These calculated values have been blurred a little, so none is exact

At the approximate HSE06 level, Ge on La's site in hexagonal La2O3 (P-3m1) shows a transition level above valence band (-1/-3) of 4.51 eV.
At the approximate HSE06 level, the F_i–C_O complex in baddeleyite-type hafnium(IV) oxide (remark: the host may rearrange around C_O–F_i(-1); C_O–F_i can rearrange into a lower defect) shows a transition level above valence band (-1/-3) of 4.17 eV.
At the approximate HSE06 level, the S_N–Mg_Al complex in wurtzite aluminium nitride (remark: at or just beyond a band edge in HSE06) shows a transition level above valence band (0/-1) of 5.99 eV.
According to approximate HSE06, the O_As–In_Ga complex in zinc-blende gallium monoarsenide (remark: the host may rearrange around O_As(-1)) has a binding energy (positive if they attract) (In_Ga(0) + O_As(-1) → In_Ga–O_As(-1)) of 0.55 eV.
At the approximate HSE06 level, indium diffusing interstitially in α-quartz germanium(IV) oxide (q = +3) shows a migration barrier (along [0 0 1]) of 0.76 eV.
According to approximate HSE06, the Ga_i–Ca_Ga complex in β-gallium sesquioxide (C2/m) has a transition level above valence band (+2/0) of 3.72 eV.
At the approximate HSE06 level, the Si_Hf–Ga_Hf complex in HfZrO4 (hafnium zirconate) (Pc) (alloy with ordered site occupancy) shows a transition level above valence band (0/-1) of 1.17 eV.
At the approximate HSE06 level, the Ti_Mg–N_O complex in MgO (magnesium monoxide) (Fm-3m) shows a binding energy (positive if they attract) (N_O(-1) + Ti_Mg(+2) → N_O–Ti_Mg(+1)) of 2.48 eV.
At the approximate HSE06 level, F on O's site next to interstitial H in rhombohedral LaAlO3 (R-3c) shows a transition level above valence band (+2/0) of 4.08 eV.
At the approximate HSE06 level, Fe on Ga's site next to Li on Ga's site in wurtzite GaN (P63mc) shows a transition level above valence band (0/-1) of 0.66 eV.
At the approximate HSE06 level, the O_N–Be_B complex in h-boron nitride (remark: at or just beyond a band edge in HSE06) shows a transition level above valence band (0/-1) of 5.67 eV.
According to approximate HSE06, the Zn_Al–C_Al complex in sapphire (aluminum(III) oxide) has a binding energy (positive if they attract) (between neutral defects) of 4.55 eV.